At the ML-r²SCAN level, Zn7MgBa7GeF34 (P3m1) shows a m*_DOS,h of 15 m_e. According to ML-r²SCAN+rVV10, GaBa4LiSb4 (I222) has a m*_DOS,h of 0.7 m_e. At the ML-r²SCAN+U level, KNa3Li2Ce2Br12 (R3m) shows a m*_DOS,h of 22 m_e. At the ML-r²SCAN+rVV10 level, SiPO2NH2 (I-4) shows a m*_DOS,h of 7 m_e. According to ML-r²SCAN, ReSn2O15V3 (P-1) has a m*_DOS,h of 8 m_e. At the ML-r²SCAN level, Ta2LiSr6CsO12 (R-3c) shows a m*_DOS,h of 9 m_e. According to ML-r²SCAN, Sr2ThH8 (Immm) has a m*_DOS,h of 1.2 m_e. At the ML-r²SCAN level, Li4K2CsB7O14 (P-1) shows a m*_DOS,h of 12 m_e.